ML-DFT-HSE06 gives Co2(TeO3)Br2 (space group Pnma, orthorhombic) a high-frequency dielectric constant of 4.1.
ML-r²SCAN+rVV10 predicts that BaNiCu (space group P2_1/m, monoclinic) has an estimated band gap of 0.0 eV.
ML-r²SCAN and HSE06 gives NaAgGe2F6 (space group P2_1, monoclinic) a static dielectric constant ε_0 of 7.
ML-r²SCAN+rVV10 predicts that the fluorite-type ThO2 (111)–Cd (0001) interface (remark: this method failed a lab check) has a W_sep of 0.6 J m-2.